Within ML-HSE06+SOC, a Si0.09375Ge0.90625/Si0.5Ge0.5 heterostructure on a (110) Ge substrate (remark: this method failed a lab check) is found to have a band offset CBM(Si0.5Ge0.5) − CBM(Si0.09375Ge0.90625) of -0.13 eV.

Within ML-r2SCAN+rVV10 with HSE06 band edges, hexagonal GaN (11-20) with a trigonal TiTe2 (0001) overlayer (remark: this method failed a lab check) is found to have an n-type Schottky barrier of 1.85 eV.

Within ML-r2SCAN, Y6MnBi2 (space group P-62m) is found to have a bulk elastic modulus of 55 GPa.

Within ML-HSE06, the point defect Br_{Se} in BaCr4Se8(PSe4)2 (space group I-42m, No. 121) (remark: further charges may be stable) is found to have a charge-state transition level (0/1+) referenced to the VBM of 0.71 eV.

a GaAs0.375P0.625/In0.3125Ga0.6875P heterostructure on a (001) In0.125Ga0.875As substrate was studied in ML-HSE06+SOC (remark: this method failed a lab check), where its band offset CBM(In0.3125Ga0.6875P) − CBM(GaAs0.375P0.625) equals 0.06 eV.

Within an ML model of the study of a defect (r2SCAN, against HSE06's band edges, with one trapped carrier's self-interaction removed), the point defect Al_{Si} in Zn2SiO4-I (remark: further charges may be stable) is found to have a defect formation energy for a midgap Fermi level, minimized over the allowed atomic chemical potentials of 1.39 eV.

Ba8Pt2CN (space group C2/m, No. 12) was studied in ML-r2SCAN+rVV10, where its E_form equals -0.41 eV/atom.

LaThSiO4N(010) (space group P21/c, No. 14) (from the bulk band edges) was studied in ML-r2SCAN, where its valence band maximum below the vacuum level equals 5.36 eV.

Within ML-r2SCANh, Tl2In4GeSe8 (space group P21, No. 4) (remark: without LO-TO splitting) is found to have a highest Γ-point phonon frequency of 268 cm⁻¹.

An isolated Ni solute atom in Bi (space group R-3m, No. 166) was studied in ML-r2SCAN+rVV10, where its solution enthalpy referenced to the pure solute element equals 1.80 eV.

Within ML-r2SCAN+U, Rb3HgMg2F9 (space group P-3m1, No. 164) is found to have a me* of 0.76 mₑ.

A neutral N vacancy in Sc3Mg10N2 (space group R-3m) (N-rich) was studied in ML-r2SCAN, where its formation energy E_f equals 4.21 eV.

a-SiSrON (30.8 at.% Si, 4.6 at.% Sr, 61.4 at.% O and 3.2 at.% N) was studied in an ML model of a learned potential, where its ρ_mass equals 2.57 g/cc.

Within ML-r2SCAN+rVV10 with HSE06 band edges, rhombohedral CaMgC2O6 (10-11) grown on tetragonal MgF2 (100) is found to have a band offset VBM(CaMgC2O6) − VBM(MgF2) of 2.97 eV.

Ni on Zn's site in CsTbZnSe3 (space group Cmcm) was studied in ML-HSE06 (remark: further charges may be stable; 4f levels left out), where its charge-state transition level (1-/0) referenced to the VBM equals 1.63 eV.

Within ML-r2SCAN+rVV10, TiAl(101) on B-ended TiB2(0001) (aluminium diboride structure) (remark: this method failed a lab check) is found to have a work of separation (WoS) of 5.38 J/m².